The numbers that follow are not calculations or measurements: all are machine-learned estimates of what the specified method would give. Some random noise has been added.

ML-estimated r²SCAN predicts the relaxed adhesion energy (work per area to split the interface, minimized over which surface keeps the impurity) for the Co(0001)/Y$_{2}$SiO$_{5}$($\bar{1}$11) interface with boron at a dose of 1.3e15 cm^-2 (remark: not checked against measurements) to be 1.2 J/m².
If ML-estimated r²SCAN is used for a film of Au(001) on MoO$_{2}$(010) with magnesium at an areal density of 9.9 nm^-2 at the interface (remark: not checked against measurements), the resulting relaxed adhesion energy (work per area to split the interface, minimized over which surface keeps the impurity) is 1.8 J/m².
The ML-estimated r²SCAN value of the best-site segregation energy for zinc substituting for Si located at the Si(111)/ScSi boundary (remark: an idealized interface) is -2.04 eV.
Method: ML-estimated HSE; property: binding energy (positive = bound) for neutral pair from neutral constituents; structure: Bi on S's site next to interstitial Mn in 2H-MoS2 (P63/mmc); value: 0.7 eV.
The table lists the ML-estimated r2SCAN+rVV10 relaxed separation energy per unit area for the Sb(0001)-on-RuB$_{2}$(110) interface carrying fluorine at an areal density of 2.3 nm^-2 (remark: this method has passed no lab check, and failed one on pairs that react) as about 1.1 J/m².
Entry for a nearest-neighbor Ge_Al–Na_i pair in θ-Al2O3 (C2/m): ML-estimated HSE binding energy (positive if they attract) (between neutral defects) = 0.1 eV.
If you need the interfacial work of separation (both surfaces relaxed, impurity retained by the one that binds it more strongly) for the TiN(001)/NiSi$_{2}$(110) junction incorporating 2.4 atoms/nm² of phosphorus (remark: this method has passed no lab check, and failed one on pairs that react), ML-estimated r2SCAN+rVV10 gives about 1.10 J/m².
For Sb_Ga-Sc_i in beta-Ga2O3 (C2/m, no. 12), ML-estimated HSE gives the E_bind (> 0 is attractive) for neutral defects as -0.5 eV.
Entry for In substituting for Sn adjacent to a Pt interstitial in α-stannous oxide: ML-estimated HSE binding energy (positive if they attract) (between neutral defects) = 0.7 eV.
In the ML-estimated r²SCAN description of the V$_{3}$Ge (relaxed from COD 1538974)/SiGe(110) heterointerface hosting interstitial niobium (remark: an idealized interface), the segregation energy (negative when the best interface site is more stable than a site inside the semiconductor) is -2.5 eV.
